Estimated by a model fitted to DFT

Task: estimate the ML-estimated HSE06 result for the C_O-Ni_Hf complex in monoclinic HfO2 (space group P21/c).
Answer: reaction energy gain for C_O(0) + Ni_Hf(-2) → C_O–Ni_Hf(-2) 1.36 eV

Task: estimate the surrogate HSE06 result for the Be_Ga-Lu_Ga pair in wurtzite GaN.
Answer: charge-neutral pair binding energy 0.31 eV

Task: estimate the ML-predicted HSE06 result for the nearest-neighbour pair of Ti occupying one Ga site and Nb occupying one Ga site in zinc-blende GaAs.
Answer: fixed-charge binding energy (q = +2) -0.14 eV